Estimates from a network trained on simulations for real and hypothetical materials (not simulated directly)

According to ML-r2SCAN+rVV10 with HSE06 band edges, R-3 MgTiO3(0001) on Fdd2 Sr3P4(010) has a valence band offset of the film with respect to the substrate of -3.93 eV. At the ML-HSE06 + spin-orbit coupling level, Ga0.875In0.125As/magnesium telluride, strained to CdTe (001) (remark: this method failed a lab check) shows a valence band offset of the first layer with respect to the second layer of 1.26 eV.